Rough figures, taken from calculations and perturbed at random

tetragonal strontium titanium trioxide (space group I4/mcm), Cl_i migration, tetragonal, q = +1 | approximate r2SCAN | E_mig for 3D diffusion 1.24 eV
corundum (aluminum(III) oxide), (F_O + C_Al) complex | approximate HSE06 (remark: C_Al–F_O can rearrange into a lower defect) | binding energy (isolated defects minus complex) for p-type limit, E_F = E_v -0.01 eV
anatase titanium(IV) oxide (space group I41/amd), (Y_Ti + Mg_Ti) complex | approximate HSE06 (remark: the host may rearrange around Mg_Ti–Y_Ti(0)) | binding energy (isolated defects minus complex) for Mg_Ti^{0} + Y_Ti^{0} ⇌ (Mg_Ti-Y_Ti)^{0} 1.11 eV
beta-Si3N4 (space group P63/m), interstitial H next to interstitial H | approximate HSE06 | (0/-2) level relative to the valence band maximum 4.86 eV